These calculated values have been blurred a little, so none is exact

With approximate HSE, we obtain for the lanthanum-hydrogen pair (La$_{Hf}$–H$_{i}$) in HfO$_{2}$ (hafnium oxide) (Pca2$_{1}$) a binding energy for La$_{Hf}$′ + H$_{i}$′ -> (La$_{Hf}$–H$_{i}$)′′ (isolated defects minus complex) of 0.7 eV.